Properties predicted by machine learning for possibly hypothetical materials (not first-principles results).

With ML-r²SCAN and r²SCAN+rVV10, we obtain for CaAlSi3S8 [C2/m, monoclinic] a static dielectric constant of 8.
With ML-r2SCAN meta-GGA, we obtain for CsO3 [P21/c, monoclinic] a static dielectric constant of 6.1.
With ML-r²SCAN+rVV10, we obtain for BeGaPTe [Pmn21, orthorhombic] a static dielectric constant of 10.
Calculations on KCuZnTe2 [Pnma, orthorhombic] with ML-r2SCAN meta-GGA yield a static dielectric constant of 13.
With ML-r2SCAN meta-GGA, we obtain for Y3Sb5O12 [I-43m, cubic] a static dielectric constant of 19.
With ML-r2SCAN meta-GGA, we obtain for Sr3Be4Si4B4O21 [P21, monoclinic] a static dielectric constant of 8.
Calculations on Gd6Ti3Be4Pb2O22 [P21, monoclinic] with ML-r²SCANh yield a static dielectric constant of 29.
Calculations on Cs2GaP3O10 [P21/c, monoclinic] with ML-r2SCAN meta-GGA yield a static dielectric constant of 6.2.
Calculations on KNaB2S4 [R3c, rhombohedral] with ML-r2SCAN meta-GGA yield a static dielectric constant of 7.
Calculations on Zn3Se2Te [Cc, monoclinic] with ML-r2SCAN meta-GGA yield a static dielectric constant of 10.
Calculations on RbFe3(SO4)2(OH)6 [R-3m, rhombohedral] with ML-r²SCAN+U and HSE06 yield a static dielectric constant of 8.
Calculations on Al24InSb3As22 [F-43m, cubic] with ML-r2SCAN meta-GGA yield a static dielectric constant of 11.
With ML-r2SCAN meta-GGA, we obtain for Li10Lu10O19 [P2] a static dielectric constant of 19.
With ML-r²SCAN and r²SCAN+rVV10, we obtain for AgZnInTe3 [Cm, monoclinic] a static dielectric constant of 12.
Calculations on CdSe [P3221, trigonal] with ML-r²SCAN and r²SCAN+rVV10 yield a static dielectric constant of 18.
Calculations on Ta2O5 [P212121, orthorhombic] with ML-r2SCAN meta-GGA yield a static dielectric constant of 28.
Calculations on Sr4FeMoO8 [C2/m] with ML-HSEsol yield a static dielectric constant of 29.
With ML-r²SCAN and HSE06, we obtain for Gd2Cu2O5 [Pna21] a static dielectric constant of 13.
Calculations on Nd2OSe2 [P21/c] with ML-r2SCAN meta-GGA yield a static dielectric constant of 17.
With ML-r²SCAN+U and HSE06, we obtain for FeTi2O5 [Cmcm, orthorhombic] a static dielectric constant of 23.
With ML-r2SCAN meta-GGA, we obtain for spinel Zr3N4 a static dielectric constant of 88.
Calculations on CsP3O8 [C2/c, monoclinic] with ML-r2SCAN meta-GGA yield a static dielectric constant of 5.7.
Calculations on N3S4O2F [P21/c] with ML-r²SCAN and r²SCAN+rVV10 yield a static dielectric constant of 5.0.
Calculations on Mg2GeSe4 [I-4, tetragonal] with ML-r²SCAN and r²SCAN+rVV10 yield a static dielectric constant of 8.
With ML-HSE06 hybrid DFT, we obtain for Ag2GaBO4 [R-3m, rhombohedral] a static dielectric constant of 11.
Calculations on Hf4Mg5Mn5O22 [Fmm2, orthorhombic] with ML-r²SCAN+U, with HSE06's ε∞ yield a static dielectric constant of 14.
Calculations on ZnInSbTe [Pmn21, orthorhombic] with ML-r²SCANh yield a static dielectric constant of 12.
With ML-r2SCAN meta-GGA, we obtain for La2Be3B6O15 [Cc, monoclinic] a static dielectric constant of 11.
With ML-PBEsol+U, we obtain for alpha-BaV2(P2O7)2 a static dielectric constant of 9.
With ML-r²SCAN+U, we obtain for Pa2Mn6Co5Si3O20 [P-1] a static dielectric constant of 14.
With ML-r2SCAN meta-GGA, we obtain for Rh6MoO12 [R-3, rhombohedral] a static dielectric constant of 35.
Calculations on K2Zn4Mn2Ti4O15 [Imm2, orthorhombic] with ML-r²SCAN+U and HSE06 yield a static dielectric constant of 22.